Learned estimates of DFT results for materials that may not exist (not calculations).

Nb on Hf's site in HfO2 (I41/amd) was studied in ML-r2SCAN meta-GGA (remark: further charges may be stable), where its (0/-) CTL above the VBM equals 4.75 eV.
Within ML-r2SCAN meta-GGA, a-ZrO2 covered by crystalline Ir3Zr (remark: a learned potential made the glass) is found to have an unrelaxed interfacial separation energy per unit area of 3.49 J/m2.